Estimates from a network trained on simulations for real and hypothetical materials

Crystal  Functional  GB segregation free energy [eV]
Bi in the Ni matrix (T = 650 K)  ML-DFT-r2SCAN  -1.15
Bi in the Cu matrix (T = 500 K)  ML-DFT-r2SCAN  -1.04
Cd in Al at 700 K  ML-DFT-r2SCAN  -0.37
Mn in the Pd matrix (T = 500 K)  ML-DFT-r2SCAN  -0.02
Ba in the Ti matrix (T = 750 K)  ML-DFT-r2SCAN  -0.59
Zr in the Ti matrix (T = 800 K)  ML-DFT-r2SCAN  -0.16
O in Al at 550 K  ML-DFT-r2SCAN  -0.33
Na in the Ru matrix (T = 600 K)  ML-DFT-r2SCAN  -0.94